formula & functional & remark & E$_v$(first layer) - E$_v$(second layer) [eV] \\
\hline
K0.5Na0.5Ta0.5Nb0.5O3/CaZr0.75Sn0.25O3 on LaAl0.5Y0.5O3(001) & an ML model of a dielectric-dependent hybrid with spin–orbit coupling & this method failed a lab check & 0.55 \\